Calculated results with some random noise added

| crystal | system | method | binding energy for all-neutral constituents [eV] |
|---|---|---|---|
| hafnon, HfSiO4 | O vacancy and P substituting for Si on neighbouring sites | approximate HSE06 | 2.07 |